# Neural-network predictions for materials that may not exist (not first-principles results)

1. amorphous Hf42Ge37Nb15Si6 oxide: ML-r2SCAN with HSE06's shift (remark: a learned potential made the glass; this method failed a lab check) predicted Tauc gap 4.66 eV
2. Na6Mg2B2HfSnO12 (space group C2), (11-2) surface: ML-r2SCAN meta-GGA ionization potential 4.58 eV
3. W2MoN5 (space group Cmcm): ML-r2SCAN meta-GGA mean linear thermal expansion at 300 K 3.3 ppm/K
4. BaY2ZnO5 (space group Pnma): ML-r2SCAN+rVV10 electron effective mass 1.04 m_e
5. Ti2Nb3C (space group C2), C–Ti exchange defect, charge: 0: ML-r2SCAN meta-GGA energy to exchange two nearby atoms 6.09 eV
6. amorphous Hf0.85Ti0.11Zr0.04O0.96N0.69: ML-r2SCAN meta-GGA (remark: a learned potential made the glass) static dielectric constant 25.4
7. interface of PbTiO3 with K0.5Na0.5NbO3 on a (001) CaHfO3 substrate: an ML model of a dielectric-dependent hybrid+SOC (remark: this method failed a lab check) electron barrier from the first layer into the second -0.37 eV
8. Co3Au2Si5 (space group P21/c), (011) surface: an ML model of the study of adsorption in HSE06 (starting from r2SCAN's structures) adsorption energy of CO by HSE06 -1.42 eV